ML-r2SCAN+rVV10 predicts that Sr-terminated SrZrO3(010) with a Sc(0001) overlayer (remark: this method failed a lab check) has a W_sep of 1.51 J/m2.
ML-r2SCAN+rVV10 gives Pt(111) on Ti-ended CaTiO3(010) (orthorhombic perovskite structure) (remark: this method failed a lab check) a W_sep of 1.31 J/m2.